Machine-learning estimates, not calculations

According to ML-estimated HSE06, the Te-Be pair (Te_O–Be_Hf) in o-hafnium oxide (Pca2₁) has a binding energy (energy released on pairing) for Be_Hf²⁻ + Te_O²⁺ ⇌ (Be_Hf–Te_O)⁰ of 3.18 eV. At the ML-HSE06 level, Mo on Ga's site next to Zn on Ga's site in β-Ga2O3 (C2/m) shows a binding energy (energy released on pairing) for Mo_Ga³⁺ + Zn_Ga¹⁻ ⇌ (Mo_Ga–Zn_Ga)²⁺ of 1.31 eV. According to estimated HSE06, the F-C pair (F_N–C_N) in wurtzite gallium nitride (P6₃mc) has a binding energy (energy released on pairing) for C_N¹⁻ + F_N⁰ ⇌ (C_N–F_N)¹⁻ of 0.42 eV. At the surrogate HSE06 level, the O-C pair (Oᵢ–C_O) in alpha-alumina (R3̄c) shows a binding energy (energy released on pairing) for neutral defects of 3.3 eV. At the ML-predicted HSE06 level, Mg on In's site next to Y on In's site in bixbyite In2O3 (Ia-3) shows a binding energy (energy released on pairing) for Mg_In¹⁻ + Y_In⁰ ⇌ (Mg_In–Y_In)¹⁻ of 0.03 eV. At the estimated HSE06 level, interstitial Li next to interstitial N in 4H-SiC (P63mc) shows a binding energy (energy released on pairing) for neutral defects of 3.03 eV. According to ML-predicted HSE06, the Ti-Mo pair (Ti_Ga–Mo_Ga) in cubic gallium arsenide has a binding energy (energy released on pairing) for Mo_Ga¹⁺ + Ti_Ga⁰ ⇌ (Mo_Ga–Ti_Ga)¹⁺ of 0.15 eV.